Rough figures, taken from calculations and perturbed at random

At the approximate r2SCAN level, migration of interstitial palladium in GaN (P63mc) (wurtzite, charge +2, unpaired electrons: 2) (remark: If the spin changes on the way, to 0 unpaired electrons, the barrier in r2SCAN could be as low as 0.41 eV; If the spin changes on the way, to 0 unpaired electrons, the barrier in HSE06 could be as low as 0.44 eV) shows a migration energy (within the (0 0 1) plane) of 0.48 eV. According to approximate r2SCAN, the +3 state of B interstitial in LaAlO3 (rhombohedral) has a long-range migration barrier (within the (0 0 1) plane) of 1.65 eV. According to approximate r2SCAN, Al migration by the interstitial mechanism in BN (P63/mmc) (hexagonal, charge +1) has a migration barrier (within the (0 0 1) plane) of 0.48 eV.